Machine-learning estimates, not calculations

compound; method; remark; work of separation [J/m²]
orthorhombic Si2N2O(110) covered by hexagonal LaCu2(10-10); estimated r2SCAN+rVV10; this method failed a lab check: work of separation; 2.36
cubic GaSb(110) covered by orthorhombic Y4C5(100); estimated r2SCAN+rVV10; this method failed a lab check: work of separation; 1.12